compound & space group & case & method & result \\
\hline
C$_{28}$H$_{26}$Cu$_2$N$_6$O$_4$ & P$\bar{1}$, triclinic & - & ML-r2SCAN+rVV10 shifted to the HSE06 gap & direct absorption edge (α = 10 μm⁻¹) 4.05 eV \\
Y$_3$Ga$_6$Ag$_2$Sn$_3$Pd$_8$ & Fmm2, orthorhombic & - & ML-r2SCAN & atomisation energy per atom including spin-orbit effects 4.13 eV per atom \\
Al5Mg2 & R-3m & - & ML-r2SCAN & CIELAB lightness 95.0 \\
RbAsF$_4$ & P2$_1$, monoclinic & - & ML-r2SCAN & phonon band center 228 1/cm \\
Mg$_2$MoO$_5$ & C2, monoclinic & (001) facet, from the bulk band edges & ML-r2SCAN & electron affinity χ 4.87 eV \\
Lu$_4$Zr$_3$O$_{12}$ & P1, triclinic & - & ML-r2SCAN & intensity of the strongest infrared line 2192 km/mol \\
K$_2$CuCl$_4$ & Pnma, orthorhombic & - & ML-r2SCAN+rVV10 and HSE06 & α$_{el}$ 16.4 Å³ per formula unit \\
CaCuLi & Pmmn, orthorhombic & - & ML-r2SCAN & mean atomic volume 21.3 A^3/atom \\
Ge2SbO6 & P3212 & - & ML-r2SCAN & Debye temperature from the mean lattice vibrational frequency 746 K \\
Na2Sc2PaSe6 & C2/m & - & ML-r2SCAN+rVV10 shifted to the HSE06 gap & direct absorption coefficient at 589 nm 3.0 per μm \\
BiCCl & C2/m & - & ML-optB86b-vdW & mass density 5.97 g cm⁻³ \\
Ag4Al2O5 & Pnna & - & ML-r2SCAN & atomisation energy per atom including spin-orbit effects 4.59 eV per atom \\
Sr$_3$Rh$_4$Sn$_{13}$ & Pm$\bar{3}$n, cubic & V$_{\mathrm{Sn}}$[0] defect, tin chemical potential at its upper limit & ML-r2SCAN & Δμ$_{tot}$ 0.00 μB \\
ErPd3Si2 & Imma & - & ML-r2SCAN & worst-axis ρ$_{0λ}$ 27.0 ×10⁻¹⁶ Ω m² \\
GeOTe & P3m1 & - & ML-r2SCAN+rVV10 & predicted lowest direct bandgap including spin-orbit interaction 0.82 eV \\
rhombohedral CdCl$_{6}$MgTl$_{2}$ & R$\bar{3}$ & - & ML-r2SCAN+rVV10 & electron DOS effective mass 0.95 m_0 \\